Source of all values: a machine-learned model estimating the named method's output, not calculations or measurements. Some random noise has been added.

Entry for the Zr$_{5}$Ge$_{3}$ (Mn5Si3 type)/Si(001) heterointerface hosting a single Te atom replacing Si (remark: an idealized interface): ML-estimated r²SCAN best-site segregation energy = -2.4 eV.
For the work of separation (relaxed separated slabs minus the joined interface, per unit area, with the impurity on its preferred side) of the Au(111)-on-KCl(001) (rock salt type) interface carrying 8.6e14 atoms/cm² of S (remark: not checked against measurements), ML-estimated r²SCAN yields 0.0 J m⁻².
For the Rh(111)/IrO$_{2}$(101) (rutile type) stack with Si at a dose of 3.1e14 cm^-2 between the layers (remark: not checked against measurements), ML-estimated r²SCAN gives the relaxed interfacial work of separation as about 2.0 J m⁻².
The dopant segregation energy that ML-estimated r²SCAN assigns to a single Cu interstitial at the plane of contact between Ta$_{5}$Si$_{3}$ (relaxed from COD 1528331) and Si(111) (remark: an idealized interface) is -1.1 eV.
Q: What is the ML-estimated r²SCAN impurity-modified work of separation for the Bi(0001)/V-terminated VB$_{2}$(0001) (aluminium diboride type) interface with B at a dose of 4.1e14 cm^-2 (remark: not checked against measurements)? A: about 1.9 J m⁻².
